Properties predicted by machine learning for possibly hypothetical materials (not first-principles results):

Calculations on hexagonal RbAg₂BO₃ (P6₃/m, no. 176) with ML-r²SCAN yield a hole effective mass mh* of 2.56 mₑ.
Calculations on Na2GeCl4 (Pbam) with ML-r²SCAN+rVV10 yield a hole effective mass mh* of 1.70 mₑ.
With ML-HSE06 with spin-orbit coupling where it matters, averaged at 300 K, over all directions, we obtain for Zn3BeS4 (Pmn21) (carriers: holes) a direction-averaged hole mass from HSE06 of 0.88 mₑ.
Calculations on rhombohedral SrTe₄O₉ (R3c, no. 161) with ML-r²SCAN yield a hole effective mass mh* of 5.4 mₑ.
Calculations on monoclinic sodium tungsten molybdenum oxide (Na₂WMoO₆) (P2₁/c, no. 14) with ML-r²SCAN+U yield a hole effective mass mh* of 2.17 mₑ.
Calculations on orthorhombic CH₅NTeZn (Pbca, no. 61) with ML-r²SCAN+rVV10 yield a hole effective mass mh* of 1.42 mₑ.
Calculations on monoclinic barium aluminum oxide (BaAl₂O₄) (Cc, no. 9) with ML-r²SCAN yield a hole effective mass mh* of 7.4 mₑ.
Calculations on hexagonal Cu₂SiO₃ (P6₃/m, no. 176) with ML-r²SCAN yield a hole effective mass mh* of 6.1 mₑ.
With ML-r²SCAN, we obtain for trigonal barium indium titanium oxide (BaIn₂Ti₂O₈) (P-3, no. 147) a hole effective mass mh* of 8.8 mₑ.
Calculations on K2USb2Se6 (C2/m) with ML-r²SCAN+rVV10 yield a hole effective mass mh* of 3.4 mₑ.
Calculations on tetragonal PH₄F (P4/nmm, no. 129) with ML-r²SCAN+rVV10 yield a hole effective mass mh* of 1.78 mₑ.
With ML-r²SCAN+rVV10, we obtain for orthorhombic rubidium tin arsenide (Rb₂SnAs₂) (Ibam, no. 72) a hole effective mass mh* of 1.28 mₑ.
Calculations on orthorhombic K₂AuBr₂I₂ (Cmmm, no. 65) with ML-r²SCAN+rVV10 yield a hole effective mass mh* of 0.97 mₑ.
Calculations on tetragonal MgSiS₃ (P-4m2, no. 115) with ML-r²SCAN+U yield a hole effective mass mh* of 1.59 mₑ.
With ML-r²SCAN+rVV10, we obtain for orthorhombic AgHgTeCl (Pbam, no. 55) a hole effective mass mh* of 0.92 mₑ.
Calculations on cubic indium niobium fluoride (InNbF₆) (Fm-3m, no. 225) with ML-r²SCAN yield a hole effective mass mh* of 1.25 mₑ.
Calculations on orthorhombic calcium magnesium mercury chloride (CaMg₂HgCl₈) (Cmmm, no. 65) with ML-r²SCAN yield a hole effective mass mh* of 2.06 mₑ.
With ML-r²SCAN+rVV10, we obtain for Rb2ScBr8 (C2/m) a hole effective mass mh* of 2.77 mₑ.
With ML-r²SCAN+rVV10, we obtain for monoclinic Ge₈H₆Br₃NO (Pc, no. 7) a hole effective mass mh* of 0.98 mₑ.
Calculations on monoclinic Rb₂NaAg₃(CN)₆ (P2₁/m, no. 11) with ML-r²SCAN yield a hole effective mass mh* of 2.27 mₑ.
Calculations on triclinic Li₆SeSCl₂ (P1, no. 1) with ML-r²SCAN yield a hole effective mass mh* of 2.50 mₑ.
With ML-r²SCAN, we obtain for tetragonal NaLi₂PS₄ (I-42m, no. 121) a hole effective mass mh* of 1.44 mₑ.
With ML-r²SCAN+rVV10, we obtain for rhombohedral Cs₅Lu₂CdHgCl₁₅ (R-3c, no. 167) a hole effective mass mh* of 3.5 mₑ.
Calculations on orthorhombic BeSeO₄·4H₂O (Cmce, no. 64) with ML-r²SCAN+rVV10 yield a hole effective mass mh* of 7.7 mₑ.
With ML-r²SCAN, we obtain for rhombohedral barium calcium vanadium oxide (BaCa₂V₂O₈) (R-3, no. 148) a hole effective mass mh* of 4.7 mₑ.
With ML-HSE06+SOC, we obtain for monoclinic Ag₂MgPuTe₂Se₂ (C2, no. 5) a hole effective mass mh* of 0.88 mₑ.
With ML-r²SCAN+rVV10, we obtain for triclinic Rb₂(C₆HO₄Br₂)₂(C₆H₂O₄Br₂)·6H₂O (P-1, no. 2) a hole effective mass mh* of 4.1 mₑ.
With ML-r²SCAN+rVV10, we obtain for rhombohedral Sn₅Pb₂I₂Br₁₂ (R-3m, no. 166) a hole effective mass mh* of 1.84 mₑ.
With ML-r²SCAN+U+rVV10, we obtain for triclinic lithium manganese chloride (LiMnCl₄) (P-1, no. 2) a hole effective mass mh* of 4.3 mₑ.
With ML-r²SCAN+rVV10, we obtain for Cs3Ca2PaS6 (C2/m) a hole effective mass mh* of 2.68 mₑ.
Calculations on monoclinic C₆H₆BNO₄ (P2₁/c, no. 14) with ML-r²SCAN+rVV10 yield a hole effective mass mh* of 7.7 mₑ.
Calculations on trigonal Sr₂Y₆GaAuO₁₃ (P31m, no. 157) with ML-r²SCAN+U yield a hole effective mass mh* of 6.1 mₑ.